Estimated by a model fitted to DFT

Crystal & Space group & System & Functional & Result \\
\hline
GaAs & F-43m & Sr migration by the interstitial mechanism, zinc-blende, charge +2 & estimated HSE06 & migration barrier 1.56 eV \\
θ-Al2O3 & - & interstitially diffusing Mo [+4] & ML-estimated HSE06 & migration barrier 1.8 eV \\
HfO2 & P21/c & Se hopping via vacancies, monoclinic, on O's site, paired with a vacancy of O, charge +2 & estimated r2SCAN & long-range migration barrier 2.72 eV \\
W & - & Bi_W with a neighbouring V_W, bcc & surrogate r2SCAN & migration barrier 2.27 eV \\
ZnTe & - & diffusing Se interstitials with charge 0, zinc-blende & estimated r2SCAN & energy barrier for diffusion (excluding formation) 0.68 eV \\
AlN & P63mc & vanadium migration by the interstitial mechanism, wurtzite, charge +3 & surrogate r2SCAN & migration barrier 1.95 eV \\
LiTaO3 & R3c & As(i) in the +3 charge state, rhombohedral & ML-HSE06 & migration enthalpy 1.86 eV \\
CaF2 & Fm-3m & potassium migration by the interstitial mechanism, fluorite-type, charge +1 & surrogate r2SCAN & kinetic barrier to long-range diffusion 1.84 eV \\
SiC & - & C-site Mg with an adjacent C vacancy in the -1 charge state, 3C & ML-predicted HSE06 & rate-limiting migration barrier 4.75 eV \\
La2O3 & P-3m1 & Ta interstitial carrying total charge +5, hexagonal & surrogate r2SCAN & activation energy for migration 1.71 eV \\
InP & F-43m & Re migration by the vacancy mechanism, zinc-blende, on In's site, paired with a vacancy of In, charge +1 & ML-estimated HSE06 & migration barrier 2.47 eV \\
HfSiO4 & I41/amd & -1 state of N on interstitial sites, zircon-type & estimated r2SCAN & diffusion barrier 1.21 eV \\
In2O3 & Ia-3 & Zr migration by the interstitial mechanism, bixbyite, charge +2 & ML-HSE06 & hopping barrier for long-range diffusion 1.8 eV \\
zinc-blende CdTe & - & Sn interstitial in the +2 charge state & ML-estimated r2SCAN & kinetic barrier to long-range diffusion 0.85 eV \\
InGaZnO4 & P2/m & Ba_i carrying total charge +2, ordered crystalline & ML-predicted HSE06 & migration enthalpy 1.32 eV \\
ZrO2 & - & Ti(i) in the +2 charge state, tetragonal & ML-r2SCAN & energy barrier for diffusion (excluding formation) 2.3 eV \\
BN & F-43m & Cr_i(+1), zinc-blende & estimated r2SCAN & activation energy for migration 1.99 eV \\
GaN & - & mobile interstitial Ru carrying total charge 0, wurtzite & estimated r2SCAN & activation energy for migration 1.33 eV \\
SrTiO3 & I4/mcm & +3 state of Ni_i, tetragonal & ML-r2SCAN & energy barrier for diffusion (excluding formation) 2.14 eV \\
TiSi2 & Fddd & Li substituting Si and migrating via a Si vacancy, C54 & surrogate r2SCAN & diffusion barrier 1.16 eV \\
quartz-type GeO2 & - & diffusing I interstitials in the +1 charge state & ML-predicted HSE06 & energy barrier for diffusion (excluding formation) 0.87 eV \\
zinc-blende BAs & - & C_B + V_B complex [0] & ML-r2SCAN & migration enthalpy 3.98 eV \\
GaSb & F-43m & Si hopping via vacancies, zinc-blende, on Ga's site, paired with a vacancy of Ga, charge 0 & estimated r2SCAN & migration enthalpy 1.65 eV \\
GaP & - & N_P + V_P complex [+3], zinc-blende & estimated HSE06 & migration energy 2.34 eV \\
HfZrO4 & - & +1 state of the interstitial N atom, ordered ferroelectric & ML-r2SCAN & migration barrier 1.24 eV \\
Si2N2O & Cmc21 & C interstitial, q = 0, orthorhombic & estimated r2SCAN & migration energy 1.95 eV \\
ZnSe & - & Sn_Zn bound to a nearest-neighbour Zn vacancy in charge state 0, zinc-blende & surrogate r2SCAN & migration barrier 1.64 eV \\
YF3 & - & interstitial I in the -1 charge state, orthorhombic & ML-r2SCAN & long-range migration barrier 0.87 eV \\
Sc2O3 & - & 0 state of Te substituting O and migrating via a O vacancy, bixbyite & estimated r2SCAN & migration enthalpy 3.35 eV \\
wurtzite BeO & - & diffusing Ge interstitials in the +2 charge state & ML-estimated HSE06 & migration energy 1.4 eV \\
NiSi & Pnma & vacancy-assisted Pt on Si sites (with V_Si), orthorhombic & ML-r2SCAN & migration enthalpy 1.84 eV \\
rock-salt MgO & - & Co interstitial [-1] & surrogate HSE06 & hopping barrier for long-range diffusion 0.56 eV \\